Approximate values from a learned model for materials that may not exist (not first-principles results).

ML-r2SCAN+rVV10 with HSE06 band edges predicts that an Al3Sc(111) coating on lithium niobate-type LiNbO3(11−20) has an Ec − EF at the interface of 0.63 eV. ML-r2SCAN+rVV10 with HSE06 band edges gives Tl(0001) on Nb2O5(110) (B-type pentoxide structure) an Ec − EF at the interface of 0.93 eV.